Approximate values from a learned model for known or invented materials (not simulated directly)

LiSrBeO(BO3) (P31c, trigonal) by ML-hybrid DFT (HSE06) => predicted band gap 5.89 eV
La2O2Te (I4/mmm), Fe on La's site by ML-r2SCAN with HSE06 band edges (remark: further charges may be stable) => transition level above valence band (0/-1) 0.80 eV
Cr7Co8Ge8Mo (Immm, orthorhombic) by ML-DFT (r2SCAN) (remark: without LO-TO splitting) => highest zone-center phonon 310 cm⁻¹
Sr2GaSiP (P21/m), S on P's site by ML-r2SCAN+rVV10 with HSE06 band edges (remark: further charges may be stable) => transition level above valence band (0/-1) 0.56 eV
TaNiSi(110) slab (Pnma, orthorhombic) by ML-DFT (r2SCAN) => surface energy 2.69 J/m²
ZnTi2O3 (R3m, rhombohedral) by ML-DFT (r2SCAN) => shear modulus 68 GPa
Fe3Lu deposited on Al2O3 by ML-DFT (r2SCAN) (remark: a learned potential made the glass) => unrelaxed work of separation 2.92 J/m²
Cd3ZnSe4 (P-43m, cubic), interstitial Se (Se_i) diffusion, path: the easiest by ML-HSE06 on a learned potential's paths => migration barrier 0.39 eV
Fm-3m Ag(111) on Pnma CaSc2O4(100), fit 3 by ML-r2SCAN+rVV10 with HSE06 band edges (remark: this method failed a lab check) => electron barrier 2.83 eV
Ca3Cr3FeO10 (P212121, orthorhombic) by ML-r2SCAN+U => hole mass 7.5 m_e
TiNi5Ge(116) slab (I4/mmm, tetragonal) by ML-DFT (r2SCAN) => surface energy 2.07 J/m²
Hg0.5Cd0.5Se/In0.25Al0.75As0.5625Sb0.4375 on GaSb(001) by ML-HSE06 + SOC (remark: this method failed a lab check) => electron barrier from the first layer into the second 1.38 eV
Na2HfAl6Si8O28 (P222, orthorhombic) by ML-DFT (r2SCAN) => electron effective mass 0.54 electron masses
Lu(TeSe3)Cl (P21/c, monoclinic) by ML-hybrid DFT (HSE06) => electronic permittivity 7.43
SrCaLaThB24 (P4/nmm, tetragonal) by ML-DFT (r2SCAN) => bulk modulus 175 GPa
amorphous Si–Al–Ge–O (20.2 at.% Si, 8.7 at.% Al, 5.9 at.% Ge and 65.2 at.% O) by ML-r2SCAN with HSE06's shift (remark: a learned potential made the glass; this method failed a lab check) => predicted Tauc gap 5.61 eV
Sr2B8O15 (P-1, triclinic) by ML-DFT (r2SCAN) => formation energy -2.63 eV per atom
Sc3Mn5Bi3F22 (Pc, monoclinic) by ML-hybrid DFT (HSE06) => electronic permittivity 2.84
Sr2CoTaO6 (Fm-3m, cubic), Ti substitutional on Ta (Ti_Ta) by ML-hybrid DFT (HSE06) (remark: further charges may be stable) => transition level above valence band (0/-1) 0.68 eV
ScAl3(111) (Pm-3m)/Ba2ZnO3(001) (C2/c) interface by ML-r2SCAN+rVV10 with HSE06 band edges (remark: this method failed a lab check) => electron barrier 0.98 eV
amorphous Al–Te–O–N (27.8 at.% Al, 11.9 at.% Te, 50.1 at.% O and 10.3 at.% N) by ML-r2SCAN+rVV10 (remark: a learned potential made the glass) => Young's modulus 114 GPa
β-Al0.5In0.25Ga1.25O3/β-(Al0.375Ga0.625)2O3 heterostructure, (001) orientation, at the in-plane lattice constant of β-Al0.25In0.25Ga1.5O3 by an ML model of a dielectric-dependent hybrid + SOC (remark: this method failed a lab check) => hole barrier from the first layer into the second 0.10 eV
HfFe4B2 (P42/mnm, tetragonal) by ML-DFT (r2SCAN) (remark: without LO-TO splitting) => highest zone-center phonon 599 cm⁻¹
Ti4Mn3Pt (C2/m, monoclinic) by ML-DFT (r2SCAN) => plasma frequency 3.34 eV